Surrogate-model predictions

Compound & Symmetry & Case & Theory & Remark & Result \\
\hline
cubic BAs & - & Sn-As pair (Sn$_{B}$–As$_{i}$) & ML-estimated hybrid DFT (HSE06) & shallow levels aren't counted & transition level ε(+2/+1) measured from the VBM 0.17 eV \\
wurtzite GaN & - & F-Ga pair (F$_{N}$–Ga$_{i}$) & estimated hybrid DFT (HSE06) & shallow levels aren't counted & transition level ε(+1/0) measured from the VBM 3.02 eV \\
diamond cubic Si & - & Ag-Sn pair (Ag$_{Si}$–Sn$_{Si}$) & ML-predicted hybrid DFT (HSE06) & shallow levels aren't counted & transition level ε(0/−1) measured from the VBM 0.77 eV \\
theta-Al$_{2}$O$_{3}$ & C2/m & Cu-S pair (Cu$_{Al}$–S$_{O}$) & estimated hybrid DFT (HSE06) & shallow levels aren't counted & transition level ε(−1/−2) measured from the VBM 4.02 eV \\
wurtzite ZnO & P6$_{3}$mc & C-F pair (C$_{O}$–F$_{O}$) & ML-hybrid DFT (HSE06) & shallow levels aren't counted & transition level ε(+5/+3) measured from the VBM 0.01 eV \\
alpha-quartz SiO$_{2}$ & - & F-Li pair (F$_{O}$–Li$_{Si}$) & surrogate hybrid DFT (HSE06) & shallow levels aren't counted & transition level ε(−1/−2) measured from the VBM 3.66 eV \\
zinc-blende GaAs & - & Cl-Hf pair (Cl$_{As}$–Hf$_{Ga}$) & estimated hybrid DFT (HSE06) & shallow levels aren't counted & transition level ε(0/−1) measured from the VBM 1.26 eV \\
C & Fd-3m & In on C's site next to interstitial Cu & ML-estimated hybrid DFT (HSE06) & shallow levels aren't counted & transition level ε(+1/0) measured from the VBM 0.7 eV \\
beta-Ga$_{2}$O$_{3}$ & - & Be-C pair (Be$_{Ga}$–C$_{Ga}$) & ML-predicted hybrid DFT (HSE06) & shallow levels aren't counted & transition level ε(+2/+1) measured from the VBM 0.58 eV \\
alpha-CaF$_{2}$ & - & In-W pair (In$_{Ca}$–W$_{Ca}$) & ML-predicted hybrid DFT (HSE06) & shallow levels aren't counted & transition level ε(0/−1) measured from the VBM 7.55 eV \\
rhombohedral LaAlO$_{3}$ & - & Mg-Ti pair (Mg$_{Al}$–Ti$_{La}$) & ML-estimated hybrid DFT (HSE06) & shallow levels aren't counted & transition level ε(+1/0) measured from the VBM 0.37 eV \\
baddeleyite (ZrO$_{2}$) & - & Nb-Ta pair (Nb$_{Zr}$–Ta$_{Zr}$) & ML-predicted hybrid DFT (HSE06) & shallow levels aren't counted & transition level ε(+2/+1) measured from the VBM 3.63 eV \\